* amorphous Sn$_{16.2}$In$_{13.5}$Mg$_{8.9}$O$_{61.5}$: ML-r2SCAN+rVV10 (remark: a learned potential made the glass) gravimetric density 6.14 g/cm^3
* amorphous Zr76Nb24 oxide: ML-r2SCAN+rVV10 (remark: a learned potential made the glass) gravimetric density 5.34 g/cm^3
* amorphous Si$_{20.9}$Ta$_{6.6}$B$_{5.6}$O$_{66.8}$: ML-r2SCAN+rVV10 (remark: a learned potential made the glass) gravimetric density 3.30 g/cm^3
* amorphous In43Ca26Sn22Zn9 oxide: ML-r2SCAN+rVV10 (remark: a learned potential made the glass) gravimetric density 5.80 g/cm^3
* amorphous Ti$_{27.3}$Lu$_{7.3}$O$_{65.5}$: ML-r2SCAN+rVV10 (remark: a learned potential made the glass) gravimetric density 5.17 g/cm^3
* amorphous Hf$_{20.6}$Al$_{9.1}$Zr$_{5.2}$O$_{65.2}$: ML-r2SCAN+rVV10 (remark: a learned potential made the glass) gravimetric density 7.60 g/cm^3
* amorphous GeAsPTe (atomic ratio Ge:As:P:Te = 36:19:13:32): ML-r2SCAN+rVV10 (remark: a learned potential made the glass) gravimetric density 5.08 g/cm^3
* amorphous W$_{17.1}$Hf$_{10.5}$O$_{72.4}$: ML-r2SCAN+rVV10 (remark: a learned potential made the glass) gravimetric density 6.38 g/cm^3
* amorphous Ta$_{14.8}$Hf$_{9}$Ga$_{8.4}$O$_{67.7}$: ML-r2SCAN+rVV10 (remark: a learned potential made the glass) gravimetric density 7.57 g/cm^3
* amorphous Sb52Ge18Te18Se12: ML-r2SCAN+rVV10 (remark: a learned potential made the glass) gravimetric density 5.79 g/cm^3
* amorphous P56W20Sc24: ML-r2SCAN meta-GGA (remark: a learned potential made the glass) gravimetric density 6.24 g/cm^3
* amorphous Hf$_{20.7}$B$_{6}$P$_{5.3}$Li$_{3.2}$O$_{65}$: ML-r2SCAN+rVV10 (remark: a learned potential made the glass) gravimetric density 6.72 g/cm^3
* amorphous GeSiSe (atomic ratio Ge:Si:Se = 8:19:73): ML-r2SCAN+rVV10 (remark: a learned potential made the glass) gravimetric density 3.66 g/cm^3
* amorphous Si67La17P16 oxide: ML-r2SCAN+rVV10 (remark: a learned potential made the glass) gravimetric density 3.03 g/cm^3
* amorphous Si78Al18B4 oxide: ML-r2SCAN+rVV10 (remark: a learned potential made the glass) gravimetric density 2.27 g/cm^3
* amorphous ScSeS (atomic ratio Sc:Se:S = 19:62:19): ML-r2SCAN+rVV10 (remark: a learned potential made the glass) gravimetric density 3.88 g/cm^3
* amorphous GeSbTeSe (atomic ratio Ge:Sb:Te:Se = 13:30:6:51): ML-r2SCAN+rVV10 (remark: a learned potential made the glass) gravimetric density 5.05 g/cm^3
* amorphous Sr$_{29}$Hf$_{12.5}$Li$_{3.1}$O$_{55.5}$: ML-r2SCAN+rVV10 (remark: a learned potential made the glass) gravimetric density 5.69 g/cm^3
* amorphous SiSb (atomic ratio Si:Sb = 49:51): ML-r2SCAN+rVV10 (remark: a learned potential made the glass) gravimetric density 4.65 g/cm^3
* amorphous P38S49Ge13: ML-r2SCAN+rVV10 (remark: a learned potential made the glass) gravimetric density 2.59 g/cm^3
* amorphous Ga$_{35.3}$Si$_{3.9}$O$_{60.8}$: ML-r2SCAN+rVV10 (remark: a learned potential made the glass) gravimetric density 4.88 g/cm^3
* amorphous Sr$_{39}$B$_{10.8}$Ca$_{4.3}$O$_{18.3}$N$_{27.5}$: ML-r2SCAN+rVV10 (remark: a learned potential made the glass) gravimetric density 3.97 g/cm^3
* amorphous Ti$_{14.3}$Zr$_{13}$Nb$_{5.2}$O$_{67.5}$: ML-r2SCAN+rVV10 (remark: a learned potential made the glass) gravimetric density 4.74 g/cm^3
* amorphous Mg46In36Zn18 oxide: ML-r2SCAN+rVV10 (remark: a learned potential made the glass) gravimetric density 5.14 g/cm^3